Calculated results with some random noise added

According to approximate HSE06, interstitial Ta atoms [+3] in GaN (space group P63mc) (wurtzite) (remark: In r2SCAN a form with the displaced host atom further from the guest, or the host further rearranged, lies up to 0.2 eV below the lowest compact form) has a migration energy (within the (0 0 1) plane) of 1.05 eV.
According to approximate HSE06, He atom at an interstitial site in the 0 charge state in rock-salt MgO has a kinetic barrier to long-range diffusion (in all three dimensions) of 0.43 eV.
At the approximate r2SCAN level, interstitial Ag atoms, q = +1 in CaF2 (space group Fm-3m) (fluorite-type) (remark: r2SCAN's barrier changed by -0.33 eV from the smaller supercell to the larger, so it may not be converged in the cell's size) shows a hopping barrier for long-range diffusion (in all three dimensions) of 2.4 eV.
According to approximate r2SCAN, vacancy-mediated Ta_Ti (V_Ti partner) in TiN (rock-salt) has a kinetic barrier to long-range diffusion (in all three dimensions) of 4.96 eV.
According to approximate r2SCAN, interstitial Ni atoms [+1] in ZnS (zinc-blende, unpaired electrons: 1) (remark: The lowest form's or the saddle's largest moves, in the smaller cell and then in HSE06, add up to over 0.8 Å, so HSE06's value is less sure) has a diffusion barrier (in all three dimensions) of 0.26 eV.
At the approximate r2SCAN level, Cr in interstitial configuration, q = +3 in Y3Al5O12 (space group Ia-3d) (garnet, unpaired electrons: 3) shows a migration barrier (in all three dimensions) of 1.19 eV.
At the approximate r2SCAN level, the Zn interstitial with charge +2 in Y2O3 (space group Ia-3) (bixbyite) shows a migration barrier (in all three dimensions) of 0.33 eV.
According to approximate r2SCAN, interstitially diffusing As with charge -1 in hafnon, HfSiO4 has a hopping barrier for long-range diffusion (along [0 0 1]) of 0.34 eV.
According to approximate r2SCAN, Na interstitial in charge state +1 in ZnTe (zinc-blende) has a migration barrier (in all three dimensions) of 0.94 eV.
According to approximate HSE06, S_O bound to a nearest-neighbour O vacancy with charge 0 in BeO (wurtzite) (remark: At the highest saddle the closed shell isn't the lowest electronic state) has an energy barrier for diffusion (excluding formation) (within the (0 0 1) plane) of 5.18 eV.
At the approximate r2SCAN level, diffusing Ta interstitials in charge state +2 in ZrO2 (space group P21/c) (monoclinic, unpaired electrons: 1) shows a migration barrier (along [1 0 1]) of 2.58 eV.
According to approximate HSE06, interstitial Mo diffusion in InGaAs2 (space group P-4m2) (ordered zinc-blende, charge +2, unpaired electrons: 2) (remark: The search reached its limit of time before it had tried every likely hop, so a lower path is likelier than usual; If the spin changes on the way, to 4 unpaired electrons, the barrier in r2SCAN could be as low as 0.62 eV; If the spin changes on the way, to 4 unpaired electrons, the barrier in HSE06 could be as low as 0.62 eV) has an energy barrier for diffusion (excluding formation) (within the (0 0 1) plane) of 0.92 eV.
According to approximate DFT-r2SCAN, vacancy-mediated vanadium diffusion on the Ir sublattice in Ir has a migration barrier for 3D diffusion of 2.58 eV.
According to approximate r2SCAN, Fe(i) in charge state 0 in germanium (unpaired electrons: 2) (remark: The search reached its limit of time before it had tried every likely hop, so a lower path is likelier than usual; By the program's test, r2SCAN's top is a crossing of two electronic states, and not a smooth saddle) has a migration barrier (in all three dimensions) of 0.5 eV.
According to approximate HSE06, the interstitial W atom, q = +2 in rhombohedral LaAlO3 (unpaired electrons: 2) (remark: If the spin changes on the way, to 0 unpaired electrons, the barrier in r2SCAN could be as low as 1.05 eV, or lower if opposite spins part; If the spin changes on the way, to 0 unpaired electrons, the barrier in HSE06 could be as low as 1.02 eV, or lower if opposite spins part) has a rate-limiting migration barrier (along [1 2 -1]) of 1.55 eV.
At the approximate r2SCAN level, the Ca interstitial with charge +2 in β-Ga2O3 shows an energy barrier for diffusion (excluding formation) (along [0 1 0]) of 0.74 eV.
At the approximate r2SCAN level, Mo_Ta bound to a nearest-neighbour Ta vacancy in TaC (space group Fm-3m) (rock-salt) (remark: The lowest form has the vacancy as far from the guest as the definition allows, so they may repel, and be kept together only by the definition) shows a long-range migration barrier (in all three dimensions) of 4.55 eV.
According to approximate r2SCAN, the +2 state of Sn in interstitial configuration in SiC (space group P63mc) (4H) has a kinetic barrier to long-range diffusion (within the (0 0 1) plane) of 3.79 eV.
At the approximate r2SCAN level, Zn substituting B and migrating via a B vacancy, q = -4 in zinc-blende BAs (remark: The guest and the vacancy have formal charges of one sign, so they may repel, and be kept together only by the definition; In r2SCAN a form with the empty site further from the guest, or the host further rearranged, lies up to 0.2 eV below the lowest compact form; The r2SCAN search in 216 sites also met a path whose top is at only about 3.1 eV) shows a migration barrier (in all three dimensions) of 3.97 eV.
At the approximate r2SCAN level, the +3 state of La_i in Si (diamond-cubic) (remark: At the highest saddle the closed shell isn't the lowest electronic state; If the spin changes on the way, to 2 unpaired electrons, the barrier in r2SCAN could be as low as 0.94 eV; If the spin changes on the way, to 2 unpaired electrons, the barrier in HSE06 could be as low as 1.17 eV) shows a rate-limiting migration barrier (in all three dimensions) of 1.18 eV.
According to approximate r2SCAN, Ta_Ni + V_Ni complex in Ni (fcc) has an energy barrier for diffusion (excluding formation) (in all three dimensions) of 1.35 eV.
According to approximate r2SCAN, Cu in interstitial configuration in charge state +2 in YF3 (space group Pnma) (orthorhombic, unpaired electrons: 1) has a migration barrier (along [0 1 0]) of 1.64 eV.
At the approximate r2SCAN level, Cu in interstitial configuration with charge +1 in WS2 (bulk 2H) shows a migration barrier (within the (0 0 1) plane) of 0.75 eV.
According to approximate HSE06, Zr(B) diffusing via V(B) in charge state -2 in BN (zinc-blende) has a migration barrier (in all three dimensions) of 5.46 eV.
At the approximate r2SCAN level, Pt_Cu–V_Cu pair in Cu (space group Fm-3m) (fcc) shows a long-range migration barrier (in all three dimensions) of 1.46 eV.
At the approximate r2SCAN level, Pd_Rh bound to a nearest-neighbour Rh vacancy in Rh (fcc) shows a hopping barrier for long-range diffusion (in all three dimensions) of 2.13 eV.
At the approximate r2SCAN level, P_N with a neighbouring V_N in ZrN (space group Fm-3m) (rock-salt) shows a hopping barrier for long-range diffusion (in all three dimensions) of 4.55 eV.
According to approximate r2SCAN, mobile interstitial Zn, q = 0 in Sc2O3 (bixbyite) has a diffusion barrier (in all three dimensions) of 1.08 eV.
According to approximate r2SCAN, S atom at an interstitial site, q = +2 in HfZrO4 (space group Pc) (ordered ferroelectric) has a kinetic barrier to long-range diffusion (along [1 0 0]) of 1.3 eV.
At the approximate HSE06 level, Fe(i) in charge state +2 in wurtzite AlN (remark: At the highest saddle the closed shell isn't the lowest electronic state; If the spin changes on the way, to 4 unpaired electrons, the barrier in r2SCAN could be as low as 1.30 eV; In HSE06 the form with 4 unpaired electrons is 0.10 eV lower, and its own barrier is 1.11 eV; If the spin changes on the way, to 2 unpaired electrons, the barrier in r2SCAN in the smaller cell could be as low as 1.97 eV) shows a hopping barrier for long-range diffusion (within the (0 0 1) plane) of 3.5 eV.
At the approximate HSE06 level, Ca(Y) diffusing via V(Y) in the -4 charge state in YOF (rhombohedral) (remark: The guest and the vacancy have formal charges of one sign, so they may repel, and be kept together only by the definition) shows a diffusion barrier (within the (0 0 1) plane) of 3.01 eV.
According to approximate HSE06, Zr(In) diffusing via V(In), q = -2 in InP (zinc-blende) has a migration barrier (in all three dimensions) of 1.63 eV.